Q: What does ML-r²SCAN give for Ba2Mg2Co2B3As4N3 (P-1)?
A: The shear modulus of elasticity is 29 GPa.

Q: What does ML-r2SCAN with HSE06 band edges give for O on P's site in FeP2 (Pnnm) (in the growth that favours it most) (remark: further charges may be stable)?
A: The midgap formation energy is 2.6 eV.

Task: estimate the ML-r2SCAN and r2SCAN+rVV10 result for Al2CF2 (P-3m1, no. 164).
Answer: ε(0) 10

Task: estimate the ML-DD-RSH-CAM result for an O-site vacancy (VO) in InBr3O9 (Cc, no. 9) (remark: further charges may be stable).
Answer: charge-state transition level (+1/0) referenced to the VBM 3.1 eV

Task: estimate the ML-r2SCAN+U+rVV10 result for TcHf2I6 (P31m, no. 157).
Answer: estimated E_gap 0.6 eV

Q: What does ML-r²SCAN give for NaSr4B3N6 (Im-3m) (remark: without LO-TO splitting)?
A: The highest phonon wavenumber at q = 0 (without LO–TO splitting) is 1724 cm⁻¹.

Task: estimate the ML-HSE06 result for the Zn3As4P6O24 (0 1 0) surface (P-1, no. 2) (from the bulk band edges).
Answer: ionization potential 8.6 eV

Task: estimate the ML-HSE06 + SOC result for the GaAs0.1875Sb0.8125–InAs heterointerface on a (001) InP substrate (remark: this method failed a lab check).
Answer: valence band offset of GaAs0.1875Sb0.8125 with respect to InAs 0.5 eV

Q: What does ML-r²SCAN give for Y2Os2Sn2C (C2/m)?
A: The bulk modulus B is 116 GPa.

Task: estimate the ML-r²SCAN result for the Hg3Ru (1 1 8) surface (I4/mmm, no. 139).
Answer: surface formation energy 0.6 J m⁻²

Task: estimate the ML-r²SCAN result for PbMg5Ce2 (Cmcm, no. 63).
Answer: estimated E_gap 0.0 eV

Q: What does ML-HSE06+D3 give for ZrHfZnS5 (C2/m, no. 12)?
A: The estimated E_gap is 1.7 eV.